- I4/mcm Zr2Si(101) on C2/c LaNbO4(110): ML-r2SCAN+rVV10 (remark: this method failed a lab check) work of separation 1.58 J/m²
- α-dimagnesium tricarbide, H_i: ML-r2SCAN with HSE06 band edges (remark: further charges may be stable) transition level above valence band (+1/0) 1.44 eV
- Pd (111)/GaN (11−20) stack: ML-r2SCAN+rVV10 with HSE06 band edges electron barrier 1.61 eV
- Ti solute in Cu at 800 K: ML-r²SCAN free energy of segregation to grain boundaries -0.42 eV
- Br-doped hcp-Co at 650 K: ML-r²SCAN free energy of segregation to grain boundaries -1.10 eV
- Ga2NiFeO6 (space group No. 14): ML-r2SCAN+U mean electron effective mass 2.64 m_e
- BiInS3 (space group No. 62), Pb_Bi: ML-HSE (remark: further charges may be stable) transition level above valence band (0/-1) 0.42 eV
- MoAl5 (space group No. 182), migration of the Al vacancy, path: the easiest: ML-r2SCAN on a learned potential's paths migration barrier 0.61 eV
- Ag2BeSnSe4 (space group No. 121), Al_Sn: ML-r2SCAN+rVV10 with HSE06 band edges (remark: further charges may be stable) transition level above valence band (0/-1) 0.07 eV
- melt-quenched amorphous silicon titanium oxynitride (Ti/(Si+Ti) = 0.17, N/(N+O) = 0.18): an ML model of a learned potential density 2.54 g/cm³
- Cs2UIBr5 (space group I4mm): ML-r2SCAN+U+rVV10 predicted band gap 1.72 eV
- Pm-3m LaCd(100) on P-6m2 GaSe(0001): ML-r2SCAN+rVV10 with HSE06 band edges (remark: this method failed a lab check) electron barrier 1.26 eV